Formula; Symmetry; System; Method; Result
Ni3P(110) (I-4) covered by NiSb2(101) (Pnnm); -; -; ML-r2SCAN+rVV10; Φ(NiSb2) − Φ(Ni3P) -0.16 eV
Pt(100) (Fm-3m) covered by Fe4N(111) (Pm-3m); -; -; ML-r2SCAN+rVV10; Φ(Fe4N) − Φ(Pt) -0.88 eV
Sn5Ga2Hf4; P2/m, No. 10; -; ML-r2SCAN meta-GGA; C_abs/V of a small sphere in water (400–700 nm) 11.0 μm²/μm³
CdCu2GeTe3S; Cm, No. 8; T/K = 300; ML-r2SCAN+rVV10; heat-capacity-weighted anharmonic linewidth (% of frequency) 2.22
SrNb(PO4)2; C2/m; -; ML-r2SCAN meta-GGA; m*_DOS,h 14.6 m0
Nb5RuAu4; P4/mmm; -; ML-r2SCAN meta-GGA; R(450 nm) 53.9 %
BeK2S2; Ibam, No. 72; -; ML-r2SCAN meta-GGA; cohesive energy (E_coh) 3.61 eV per atom
Tl2IrLa; Cmcm, No. 63; -; ML-r2SCAN meta-GGA; bulk resistivity times mean free path along the axis where the product is largest 23.4 ×10⁻¹⁶ Ω m²